Learned estimates of DFT results for known or invented materials (not first-principles results):

Calculations on the (Ti_Ga + Ga_Ti) defect complex in Ti<sub>4</sub>GaGe (Pmma) (charge: 0) with ML-r2SCAN meta-GGA yield an antisite pair formation energy (nearby sites) of 1.64 eV.
Calculations on Tb and Ru on each other's sites in TbRu2P2 (I4/mmm) (charge: 0) with ML-r2SCAN meta-GGA yield an antisite pair formation energy (nearby sites) of 5.32 eV.
With ML-r2SCAN meta-GGA, we obtain for the (In_Ni + Ni_In) defect complex in Ni<sub>2</sub>In<sub>3</sub> (P-3m1) (charge: 0) an antisite pair formation energy (nearby sites) of 2.21 eV.
With ML-r2SCAN meta-GGA, we obtain for the (Fe_Mn + Mn_Fe) defect complex in FeMn<sub>3</sub>S<sub>6</sub> (R-3) (charge: 0) an antisite pair formation energy (nearby sites) of 0.30 eV.
With ML-r2SCAN meta-GGA, we obtain for the (Cu_Fe + Fe_Cu) defect complex in Ba<sub>2</sub>CuFeO<sub>3</sub>S (P4/nmm) (charge: 0) an antisite pair formation energy (nearby sites) of 2.07 eV.
With ML-r²SCAN+rVV10, we obtain for C and O on each other's sites in C9H8N2O2S (P21) (charge: 0) an antisite pair formation energy (nearby sites) of 2.45 eV.
Calculations on the (Sr_Te + Te_Sr) defect complex in SrTeO<sub>4</sub> (strontium tellurate) (I4<sub>1</sub>/a) (charge: 0) with ML-r2SCAN meta-GGA yield an antisite pair formation energy (nearby sites) of 5.82 eV.
Calculations on the (Sn_Rh + Rh_Sn) defect complex in ScRh<sub>3</sub>Sn<sub>2</sub> (P-3m1) (charge: 0) with ML-r2SCAN meta-GGA yield an antisite pair formation energy (nearby sites) of 1.93 eV.
With ML-r2SCAN meta-GGA, we obtain for the (Ta_Sr + Sr_Ta) defect complex in Sr<sub>5</sub>Ta<sub>4</sub>O<sub>15</sub> (P-3c1) (charge: 0) an antisite pair formation energy (nearby sites) of 3.52 eV.
With ML-r²SCAN+rVV10, we obtain for the (Te_Se + Se_Te) defect complex in Sn<sub>2</sub>SeTe (Pmc2<sub>1</sub>) (charge: 0) an antisite pair formation energy (nearby sites) of 0.02 eV.
With ML-r2SCAN meta-GGA, we obtain for Pb and Mg on each other's sites in PbMgGeS4 (I-4) (charge: 0) an antisite pair formation energy (nearby sites) of 0.91 eV.
With ML-r2SCAN meta-GGA, we obtain for the interchange of one Ni atom and one V atom in VNiP (Pnma) (charge: 0) an antisite pair formation energy (nearby sites) of 2.01 eV.
With ML-r2SCAN meta-GGA, we obtain for the (O_Te + Te_O) defect complex in Zn<sub>2</sub>TeO (P-4m2) (charge: 0) an antisite pair formation energy (nearby sites) of 0.60 eV.
Calculations on Ca and Zn on each other's sites in La3Ca7Zn2 (R-3m) (charge: 0) with ML-r2SCAN meta-GGA yield an antisite pair formation energy (nearby sites) of 0.88 eV.
Calculations on the (Te_Pd + Pd_Te) defect complex in Hf<sub>6</sub>Pd<sub>7</sub>Te<sub>16</sub> (Fm-3m) (charge: 0) with ML-r2SCAN meta-GGA yield an antisite pair formation energy (nearby sites) of 2.15 eV.
Calculations on Si and Cr on each other's sites in Cr2SiPd4 (Pnma) (charge: 0) with ML-r²SCAN+U yield an antisite pair formation energy (nearby sites) of 1.26 eV.
Calculations on the (Pb_Sc + Sc_Pb) defect complex in Hf<sub>4</sub>Sc<sub>3</sub>Mo<sub>14</sub>Pb<sub>3</sub> (P4/m) (charge: 0) with ML-r2SCAN meta-GGA yield an antisite pair formation energy (nearby sites) of 1.27 eV.
Calculations on the (Ir_Ca + Ca_Ir) defect complex in CaIr (P6/mmm) (charge: 0) with ML-r2SCAN meta-GGA yield an antisite pair formation energy (nearby sites) of 4.31 eV.
With ML-r2SCAN meta-GGA, we obtain for Nb and Os on each other's sites in NbOsP (Pnma) (charge: 0) an antisite pair formation energy (nearby sites) of 2.08 eV.
Calculations on Al and Co on each other's sites in Co4Al3 (Pmm2) (charge: 0) with ML-r2SCAN meta-GGA yield an antisite pair formation energy (nearby sites) of 0.50 eV.
With ML-r2SCAN meta-GGA, we obtain for the Cs_S + S_Cs antisite pair in CsHSO₄ (P2₁/m, No. 11) (charge: 0) an antisite pair formation energy (nearby sites) of 5.49 eV.
Calculations on the (Mg_Ta + Ta_Mg) defect complex in Ta<sub>3</sub>MgN<sub>4</sub> (R-3m) (charge: 0) with ML-r2SCAN meta-GGA yield an antisite pair formation energy (nearby sites) of 0.08 eV.
With ML-r2SCAN meta-GGA, we obtain for Sc and Mn on each other's sites in Mn7Sc4C4 (Immm) (charge: 0) an antisite pair formation energy (nearby sites) of 1.50 eV.
Calculations on the (Pd_Mn + Mn_Pd) defect complex in La₂PdMnSe₅ (F4̄3m, #216) (charge: 0) with ML-r2SCAN meta-GGA yield an antisite pair formation energy (nearby sites) of 0.45 eV.
Calculations on the (In_Ge + Ge_In) defect complex in Cd<sub>3</sub>In<sub>6</sub>Ge<sub>3</sub>Sb<sub>4</sub>P<sub>8</sub> (I4<sub>1</sub>/amd) (charge: 0) with ML-r2SCAN meta-GGA yield an antisite pair formation energy (nearby sites) of 0.44 eV.
Calculations on the (Pt_La + La_Pt) defect complex in LaPtBi (lanthanum platinum bismuthide) (P6<sub>3</sub>mc) (charge: 0) with ML-r2SCAN meta-GGA yield an antisite pair formation energy (nearby sites) of 5.09 eV.
With ML-r2SCAN meta-GGA, we obtain for Ga and La on each other's sites in La3Ga2Si2 (C2/m) (charge: 0) an antisite pair formation energy (nearby sites) of 3.37 eV.
Calculations on the (Ga_Mn + Mn_Ga) defect complex in MnIrGa (Pnma) (charge: 0) with ML-r2SCAN meta-GGA yield an antisite pair formation energy (nearby sites) of 0.81 eV.
With ML-r2SCAN meta-GGA, we obtain for the (Ni_Ti + Ti_Ni) defect complex in Ni<sub>6</sub>TiO<sub>8</sub> (Fm-3m) (charge: 0) an antisite pair formation energy (nearby sites) of 1.32 eV.
With ML-r2SCAN meta-GGA, we obtain for the (Ga_In + In_Ga) defect complex in In<sub>3</sub>GaP<sub>4</sub> (P-43m) (charge: 0) an antisite pair formation energy (nearby sites) of -0.13 eV.
Calculations on the (Zr_Ta + Ta_Zr) defect complex in Zr<sub>4</sub>TaGe<sub>3</sub> (I4/mcm) (charge: 0) with ML-r2SCAN meta-GGA yield an antisite pair formation energy (nearby sites) of 0.47 eV.
Calculations on the (Ba_Cd + Cd_Ba) defect complex in BaCdO<sub>2</sub> (P3<sub>1</sub>21) (charge: 0) with ML-r2SCAN meta-GGA yield an antisite pair formation energy (nearby sites) of 1.62 eV.